Values estimated by a neural network for possibly hypothetical materials.

| crystal | space group | method | remark | estimated band gap [eV] |
|---|---|---|---|---|
| tetragonal Mg4Sb2Si | I4/mcm, #140 | ML-DFT-r2SCAN | - | 0.25 |
| Y3Mg2Sn7 | Cmmm | ML-DFT-r2SCAN | - | 0.00 |
| triclinic Al16Rh7Y3Zr7 | P1, #1 | ML-DFT-r2SCAN | - | 0.00 |
| tetragonal La5PS4 | I4/mmm, #139 | ML-r2SCAN+rVV10 | - | 0.00 |
| orthorhombic GaMn2O4 | Imma, #74 | ML-r2SCAN+U | - | 0.80 |
| rhombohedral As26Ga26ILi | R3m, #160 | ML-DFT-PBEsol | - | 0.25 |
| orthorhombic SSc3Se2 | Immm, #71 | ML-DFT-r2SCAN | - | 0.00 |
| ScRh2Sn | Fm-3m | ML-DFT-r2SCAN | - | 0.00 |
| CoSi7AgMo25Pd2 | Imma | ML-DFT-r2SCAN | - | 0.00 |
| antiperovskite Cu3NPt | - | ML-DFT-r2SCAN | - | 0.00 |
| orthorhombic B4Ga2O6Se3 | Ima2, #46 | ML-r2SCAN+rVV10 | - | 2.36 |
| orthorhombic MnNi4Pt5 | Cmm2, #35 | ML-DFT-r2SCAN | - | 0.00 |
| Ta2Ru6C | I4/mmm | ML-DFT-r2SCAN | - | 0.00 |
| Sm2Y4Sc3H9O9 | C2/m | ML-DFT-r2SCAN | 4f levels left out | 2.84 |
| orthorhombic BiHgKTe3 | Cmcm, #63 | ML-r2SCAN+rVV10 | - | 0.62 |
| monoclinic Br2ISc | C2/m, #12 | ML-r2SCAN+rVV10 | - | 2.53 |
| orthorhombic As2Ba6Ca6Pt5Ra3 | Cmcm, #63 | ML-r2SCAN+rVV10 | - | 0.00 |
| triclinic As7B7O32V2 | P1, #1 | ML-DFT-r2SCAN | - | 1.30 |
| Cu2Mn3NbS8 | C2 | ML-DFT-r2SCAN | - | 0.00 |
| Ti3FeRu2 | P4/mmm | ML-DFT-r2SCAN | - | 0.00 |
| BeCO3 | P4122 | ML-r2SCAN+rVV10 | - | 6.41 |
| orthorhombic barium gallate | Pna2_1, #33 | ML-r2SCANh | - | 4.75 |
| orthorhombic B16Co7FeLa16Ru40 | I222, #23 | ML-DFT-r2SCAN | - | 0.00 |
| orthorhombic Ca2Ge3InPd4 | P2_12_12, #18 | ML-DFT-r2SCAN | - | 0.00 |
| monoclinic Cr3Cs8O16Te | Pm, #6 | ML-DFT-r2SCAN | - | 2.89 |
| rhombohedral AlF6LiRb2 | R-3m, #166 | ML-DFT-r2SCAN | - | 7.71 |
| monoclinic AgFe2LiS4 | Pc, #7 | ML-r2SCAN+rVV10 | - | 0.96 |
| Na2MnSnS4 | C2 | ML-r2SCAN+rVV10 | - | 1.78 |
| orthorhombic CuRhTi | Pnma, #62 | ML-DFT-r2SCAN | - | 0.00 |
| hexagonal BNi4Sc | P6/mmm, #191 | ML-DFT-r2SCAN | - | 0.00 |
| BaPdCuGa | R3m | ML-DFT-r2SCAN | - | 0.00 |
| monoclinic AsNaS2Sc2 | Cm, #8 | ML-r2SCAN+rVV10 | - | 0.46 |